Source of all values: a machine-learned model estimating the named method's output, not calculations or measurements. Some random noise has been added.

For Nb (110) deposited over 1/3 ML of Cl on Ta-ended Ta$_2$B (001) (CuAl2 structure) (remark: not checked against measurements), we find the ML-estimated r2SCAN meta-GGA impurity-modified work of separation to be 1.4 J m⁻².
Q: What is the ML-estimated r²SCAN+rVV10 interfacial work of separation (both surfaces relaxed, impurity retained by the one that binds it more strongly) for a film of Ru (0001) on La$_2$SiO$_5$ (-101) (X1 oxyorthosilicate structure) with 2.8 B atoms per square nanometre at the interface (remark: this method failed a lab check: a work of adhesion's change between two substrates)? A: 1.3 J m⁻².
ML-estimated r²SCAN+rVV10 | Nb (110) bonded to TiN (110) (rock salt structure) with P impurities at 9.1e14 cm⁻² in between (remark: this method has passed no lab check, and failed one on pairs that react) | interfacial work of separation | 1.8 J m⁻²
ML-estimated r2SCAN meta-GGA | a layer of Pb (001) on a substrate of Si-ended Mo$_3$Si (110) (A15 structure) with 0.44 ML of H sandwiched between them (remark: not checked against measurements) | relaxed work of adhesion | 0.9 J m⁻²
Checked the ML-estimated r2SCAN meta-GGA relaxed film-substrate work of separation for Ca (001) bonded to ReB$_2$ (11-20) (rhenium diboride structure) with F at a coverage of 0.38 ML in between (remark: not checked against measurements) and got 2.3 J m⁻².
The ML-estimated r2SCAN meta-GGA result for the separation energy per unit area (after relaxation, impurity kept on the side that minimizes the energy) of the Be (0001)/Nb-ended NbB$_2$ (0001) (aluminium diboride structure) boundary decorated with B at a dose of 1.4e15 cm^-2 (remark: not checked against measurements) is 3.7 J m⁻².
Q: What is the ML-estimated r2SCAN meta-GGA film-substrate work of separation (including relaxation, with the impurity remaining on the surface where it is more stable) for the Ni (111)/LiTaO$_3$ (11-20) (lithium niobate structure) interface after the addition of 4.9e14 atoms/cm² of Ti (remark: not checked against measurements)? A: 1.6 J m⁻².
The ML-estimated r²SCAN+rVV10 data give the work of separation after relaxation for a film of Cr (110) on Si$_2$N$_2$O (110) (sinoite structure) with F at 0.21 monolayer coverage at the interface (remark: this method failed its lab check) as 1.94 J m⁻².
Here the impurity-modified work of separation for the Sb (0001)/Pd$_2$Si (11-21) (Fe2P structure) boundary decorated with an amount of Cl equivalent to 2.14 ML (remark: not checked against measurements) is given by ML-estimated r2SCAN meta-GGA as 1.0 J m⁻².
With exchange and correlation described by ML-estimated r2SCAN meta-GGA, the work of separation (relaxed separated slabs minus the joined interface, per unit area, with the impurity on its preferred side) for HfN (110) (rock salt structure) covered first with H at 0.91 monolayer coverage and then with Nb (110) (remark: not checked against measurements) is 1.9 J m⁻².
If you need the work of separation after relaxation for the interface between NiAl (110) and TaB (111) (CrB structure) containing B impurities at 1.4e15 cm⁻² (remark: not checked against measurements), ML-estimated r2SCAN meta-GGA gives about 2.92 J m⁻².
In the ML-estimated r2SCAN meta-GGA description of Pd (111) on TiN (110) (rock salt structure) with Cr impurities at 3.4e14 cm⁻² where the two meet (remark: not checked against measurements), the work of separation is 3.7 J m⁻².
Here the work of adhesion (energy per area to part the interface into relaxed surfaces, leaving the impurity where the energy is lower) for the interface between Os (0001) and MoN (10-10) (δ-MoN structure) containing 7.0 atoms/nm² of O (remark: not checked against measurements) is given by ML-estimated r2SCAN meta-GGA as 0.7 J m⁻².
The work of separation after relaxation obtained with ML-estimated r²SCAN+rVV10 for the Cr (110)-on-NbB (111) (CrB structure) interface carrying a sheet density of 6.5e14 F atoms per cm² (remark: this method has passed no lab check, and failed one on pairs that react) is about 1.7 J m⁻².
